ML estimates for possibly hypothetical materials (not calculations)

We ran an ML model of a learned potential on amorphous Ga13Ge21As16Se50 and found that its mass density ρ_m is 4.58 g cm⁻³.